Surrogate-model predictions

| Formula | Theory | Remark | Interfacial work of separation [J/m^2] |
|---|---|---|---|
| Pnma MoO3(100) on C2/c MgGeO3(110) | surrogate r2SCAN+rVV10 | - | 0.3 |
| I-42d MgGeP2(001) on Cmc21 BaZnF4(110) | surrogate r2SCAN+rVV10 | - | 1.3 |
| Ca(001) on SnO(001) (litharge structure) | surrogate r2SCAN+rVV10 | this method failed a lab check: a work of adhesion's change between two substrates | 0.6 |
| Zr(0001) on MoN(10−11) (δ-MoN structure) | surrogate r2SCAN+rVV10 | this method has passed no lab check, and failed one on pairs that react | 4.5 |
| P4/mmm TiAl(101) on Fm-3m HoAs(100) | surrogate r2SCAN+rVV10 | - | 1.8 |
| LaMg<sub>3</sub>(100) [Fm-3m] with a Tb(10-10) [P6<sub>3</sub>/mmc] overlayer | surrogate r2SCAN+rVV10 | - | 1.9 |
| WC(11-20) [P-6m2] with a ZrSi<sub>2</sub>(010) [Cmcm] overlayer | surrogate r2SCAN+rVV10 | - | 4.5 |
| CoAl<sub>2</sub>O<sub>4</sub>(100) [Fd-3m] with a SrRuO<sub>3</sub>(010) [Pnma] overlayer | surrogate r2SCAN+rVV10 | this method failed a lab check: work of separation | 2.4 |